| compound | space group | theory | remark | result |
|---|---|---|---|---|
| amorphous Al49Si43W8 oxynitride with 46% N | - | ML-r2SCAN | a learned potential made the glass | static dielectric constant 9 |
| SrGaBiO<sub>4</sub> | Cm, #8 | ML-r2SCAN | without LO-TO splitting | top optical phonon 714 cm-1 |